Estimates for ideal, clean interfaces

hexagonal AuSn(10-10) on a hexagonal La(0001) substrate / ML-predicted r²SCAN+rVV10 / work of separation per unit area 2.74 J m-2